Estimated by a model fitted to DFT

{"formula": "β-Ga2O3", "case": "Be on Ga's site next to Sc on Ga's site", "xc": "ML-predicted HSE06", "neutral complex dissociation energy [eV]": 0.09}
{"formula": "monoclinic HfO2", "case": "extra, interstitial lithium atom beside arsenic on the oxygen site", "xc": "ML-HSE06", "remark": "shallow levels aren't counted", "+4/+2 level, VBM-referenced [eV]": 1.93}
{"formula": "HfZrO4", "sg": "Pc", "case": "interstitial Be next to interstitial N, an ordered alloy", "xc": "ML-estimated HSE06", "remark": "shallow levels aren't counted", "E(+5/+4) − E_VBM [eV]": 1.08}
{"formula": "fcc Ag", "case": "Sn substituting Ag and migrating via a Ag vacancy", "xc": "ML-estimated r2SCAN", "diffusion barrier [eV]": 0.62}